Formula  Symmetry  Method  Bulk modulus B0 [GPa]
YNiRuB₂  I-4m2  ML-r2SCAN  153
YCrO₄F  P2₁/c  ML-r2SCAN+U  83
La₃Y₂Re₁₂Mo₆As₄  P6/mmm  ML-r2SCAN  197
Sr₁₀Si₄GeBi  P-1  ML-r2SCAN+rVV10  33
BaCa₂ZnGa₇Ir₃  Cm  ML-r2SCAN  69
CaMgSb₂  Pnma  ML-r2SCAN  41
TiNbAu₄  Immm  ML-r2SCAN  172
Sr₂B₂O₅  Immm  ML-r2SCAN+U  87
Y3Ni3Fe2O12  Ia-3d  ML-r2SCAN+U  167
Ba₉Pb₃N₂  P-3m1  ML-r2SCAN  25
Sc₄IrRh₃  Pmmm  ML-r2SCAN  158
La10Bi4Te5Rh4  C2/m  ML-r2SCAN  59